According to ML-r²SCAN+rVV10 with HSE06 band edges, the NdS(100)/GaSe(0001) [P63/mmc] contact (remark: this method failed a lab check; 4f levels left out) has an E_c − E_F at the interface of 0.3 eV.
According to ML-r2SCAN, Al(ClO4)3 (space group P63/m) has a bulk modulus K of 26 GPa.
According to ML-r2SCAN, a (010)-oriented Ti4OsCo surface (space group Cmmm) has an adsorption energy E_ads of H at the r2SCAN level of -1.0 eV.
According to ML-r2SCAN, Al4Cu3Au (space group P4/mmm) has a formation enthalpy of -0.2 eV/atom.